A fitted model's guesses for real and hypothetical materials (not calculations):

compound  symmetry  functional  static εr
TaEuO₄  I4₁/amd, tetragonal  ML-PBEsol+U  13.2
CaCsP  P4/nmm, tetragonal  ML-HSEsol  12.2
Sr2CoMoO6  C2/m  ML-r²SCAN+U and HSE06  23.6
LiBa4GaSb4  Pban  ML-r²SCAN+rVV10  18.1
HfSn3O5  I41/acd  ML-r²SCAN and r²SCAN+rVV10  23.1
Ba₆LaYB₆O₁₈  R3̄, rhombohedral  ML-DFT-r2SCAN  12.7
Cu₅O₁₀V₂  P1̄, triclinic  ML-r²SCAN and HSE06  9.7
LaIn2N3  Immm  ML-DFT-r2SCAN  54.1
PtIrSn₃SrBr₁₅  P2₁/c, monoclinic  ML-r²SCAN and r²SCAN+rVV10  8.6
AlNdO₃  I4/mcm, tetragonal  ML-DFT-r2SCAN  23.7
YPO4  I41/amd  ML-PBE0  8.5
ThYF₇  P2₁, monoclinic  ML-DFT-r2SCAN  9.8
VPd₂LaO₆  P1̄, triclinic  ML-r²SCAN and r²SCAN+rVV10  15.6
Sr₄OBr₆  P6₃mc, hexagonal  ML-r²SCAN and r²SCAN+rVV10  7.9
Ta₃AlO₉  C2/c, monoclinic  ML-DFT-r2SCAN  7.4
SnCaSr₂S₄  P2/m, monoclinic  ML-r²SCAN and r²SCAN+rVV10  29.9
Ca₂Si₅N₈  Cc, monoclinic  ML-DFT-r2SCAN  10.9
NbTlO₃  P2₁/c, monoclinic  ML-r²SCAN+U and HSE06  43.6
K₃RbH₄  I4/mmm, tetragonal  ML-DFT-r2SCAN  8.0
S₃O₉  Pna2₁, orthorhombic  ML-r²SCAN+U and HSE06  4.64
K2NaLiS2  Ibam  ML-DFT-r2SCAN  7.4
SnBa₂S₅  P2₁/c, monoclinic  ML-r²SCAN and r²SCAN+rVV10  11.2
InZnAgTe₃  Cm, monoclinic  ML-r²SCAN and r²SCAN+rVV10  11.7
TaCsTeO₆  P312, trigonal  ML-PBE0  9.7